Task: estimate the ML-r2SCAN+rVV10 with HSE06 band edges result for Br on Se's site in RbAuSe (Cmcm) (in the growth that favours it most) (remark: further charges may be stable).
Answer: formation energy in the +1 charge state with the Fermi level at the valence band maximum 0.98 eV

Task: estimate the ML-r2SCAN with HSE06 band edges result for V<sub>O</sub> in barium tetragermanate (BaGe<sub>4</sub>O<sub>9</sub>) (P321) (in the growth regime where the defect forms most readily) (remark: further charges may be stable).
Answer: formation energy in the +1 charge state with the Fermi level at the valence band maximum -1.40 eV

Task: estimate the ML-r2SCAN with HSE06 band edges result for Mg<sub>Cu</sub> in roterbärite (BiCuPdSe<sub>3</sub>) (in the growth regime where the defect forms most readily) (remark: further charges may be stable).
Answer: formation energy in the +1 charge state with the Fermi level at the valence band maximum -0.05 eV

Task: estimate the ML-r2SCAN with HSE06 band edges result for H<sub>i</sub> in In<sub>6</sub>TeO<sub>12</sub> (R-3) (in the growth regime where the defect forms most readily) (remark: further charges may be stable).
Answer: formation energy in the +1 charge state with the Fermi level at the valence band maximum -1.86 eV

Task: estimate the ML-r2SCAN+rVV10 with HSE06 band edges result for Sn<sub>Sb</sub> in indium monoantimonide (InSb) (P2<sub>1</sub>/c) (in the growth regime where the defect forms most readily) (remark: further charges may be stable).
Answer: formation energy in the +1 charge state with the Fermi level at the valence band maximum 1.03 eV

Q: What does ML-r2SCAN+rVV10 with HSE06 band edges give for Eu on Fe's site in Sr2FeP2 (Ibam) (in the growth that favours it most) (remark: further charges may be stable)?
A: The formation energy in the +1 charge state with the Fermi level at the valence band maximum is 1.38 eV.

Task: estimate the ML-r2SCAN with HSE06 band edges result for Co on Nd's site in PbFCl-type NdOCl (in the growth that favours it most) (remark: further charges may be stable).
Answer: formation energy in the +1 charge state with the Fermi level at the valence band maximum 0.11 eV

Q: What does ML-r2SCAN with HSE06 band edges give for Mo<sub>Hg</sub> in Ca<sub>2</sub>HgMoO<sub>6</sub> (P2<sub>1</sub>/c) (in the growth regime where the defect forms most readily) (remark: further charges may be stable)?
A: The formation energy in the +1 charge state with the Fermi level at the valence band maximum is -0.53 eV.

Q: What does ML-r2SCAN+rVV10 with HSE06 band edges give for Li on Cd's site in HgCdS2 (Pmn21) (in the growth that favours it most) (remark: further charges may be stable)?
A: The formation energy in the +1 charge state with the Fermi level at the valence band maximum is 0.81 eV.

Q: What does ML-r2SCAN+rVV10 with HSE06 band edges give for Fe<sub>Al</sub> in aluminium antimonide (AlSb) (P6<sub>3</sub>mc) (in the growth regime where the defect forms most readily) (remark: further charges may be stable)?
A: The formation energy in the +1 charge state with the Fermi level at the valence band maximum is 1.88 eV.

Q: What does ML-r2SCAN with HSE06 band edges give for Er on Ca's site in Ca6GaN5 (P63/mcm) (in the growth that favours it most) (remark: further charges may be stable)?
A: The formation energy in the +1 charge state with the Fermi level at the valence band maximum is -1.11 eV.

Q: What does ML-r2SCAN+rVV10 with HSE06 band edges give for Mo<sub>As</sub> in silicon monoarsenide (SiAs) (C2/m) (in the growth regime where the defect forms most readily) (remark: further charges may be stable)?
A: The formation energy in the +1 charge state with the Fermi level at the valence band maximum is 2.86 eV.

Q: What does ML-r2SCAN with HSE06 band edges give for Al<sub>Zn</sub> in ZnLu<sub>10</sub>O<sub>16</sub> (R3m) (in the growth regime where the defect forms most readily) (remark: further charges may be stable)?
A: The formation energy in the +1 charge state with the Fermi level at the valence band maximum is -2.95 eV.

Task: estimate the ML-r2SCAN+rVV10 with HSE06 band edges result for V<sub>Sb</sub> in Cs<sub>6</sub>Sb<sub>2</sub>AsP (I-4) (in the growth regime where the defect forms most readily) (remark: further charges may be stable).
Answer: formation energy in the +1 charge state with the Fermi level at the valence band maximum 0.20 eV

Task: estimate the ML-r2SCAN with HSE06 band edges result for H<sub>i</sub> in CuPt<sub>2</sub>S<sub>4</sub> (P2/m) (in the growth regime where the defect forms most readily) (remark: further charges may be stable).
Answer: formation energy in the +1 charge state with the Fermi level at the valence band maximum 0.57 eV

Q: What does ML-r2SCAN with HSE06 band edges give for V<sub>Ti</sub> in ordered Hf<sub>0.875</sub>Ti<sub>0.125</sub>O<sub>2</sub> (P1) (in the growth regime where the defect forms most readily) (remark: further charges may be stable)?
A: The formation energy in the +1 charge state with the Fermi level at the valence band maximum is 4.93 eV.

Q: What does ML-r2SCAN with HSE06 band edges give for Dy on Pb's site in Pb2ZrTiO6 (P4mm) (in the growth that favours it most) (remark: further charges may be stable)?
A: The formation energy in the +1 charge state with the Fermi level at the valence band maximum is -1.41 eV.

Task: estimate the ML-r2SCAN with HSE06 band edges result for F on S's site in CuZn2GaS4 (I-42m) (in the growth that favours it most) (remark: further charges may be stable).
Answer: formation energy in the +1 charge state with the Fermi level at the valence band maximum 0.24 eV

Task: estimate the ML-r2SCAN with HSE06 band edges result for In<sub>Mg</sub> in MgGa<sub>2</sub>SiN<sub>4</sub> (I-42m) (in the growth regime where the defect forms most readily) (remark: further charges may be stable).
Answer: formation energy in the +1 charge state with the Fermi level at the valence band maximum -1.87 eV

Q: What does ML-r2SCAN with HSE06 band edges give for Y<sub>Cd</sub> in CdAuO(BO<sub>3</sub>) (Ccc2) (in the growth regime where the defect forms most readily) (remark: further charges may be stable)?
A: The formation energy in the +1 charge state with the Fermi level at the valence band maximum is -1.01 eV.

Q: What does ML-r2SCAN with HSE06 band edges give for V<sub>Mg</sub> in CaLaMgTaO<sub>6</sub> (Pc) (in the growth regime where the defect forms most readily) (remark: further charges may be stable)?
A: The formation energy in the +1 charge state with the Fermi level at the valence band maximum is 3.29 eV.

Q: What does ML-r2SCAN with HSE06 band edges give for Co<sub>Cd</sub> in AgCd<sub>2</sub>InS<sub>4</sub> (I-42m) (in the growth regime where the defect forms most readily) (remark: further charges may be stable)?
A: The formation energy in the +1 charge state with the Fermi level at the valence band maximum is 0.14 eV.

Task: estimate the ML-r2SCAN+rVV10 with HSE06 band edges result for Mg<sub>Na</sub> in Cs<sub>2</sub>NaErCl<sub>6</sub> (Fm-3m) (in the growth regime where the defect forms most readily) (remark: further charges may be stable).
Answer: formation energy in the +1 charge state with the Fermi level at the valence band maximum -4.72 eV

Q: What does ML-r2SCAN with HSE06 band edges give for N<sub>P</sub> in AlSiP<sub>3</sub> (Pnma) (in the growth regime where the defect forms most readily) (remark: further charges may be stable)?
A: The formation energy in the +1 charge state with the Fermi level at the valence band maximum is 2.24 eV.